Task: estimate the ML-r²SCAN+rVV10 with HSE06 band edges result for ML α-In2Se3 (octahedral In down) supported on Pd(111) (remark: this method failed a lab check).
Answer: n-type Schottky barrier -0.20 eV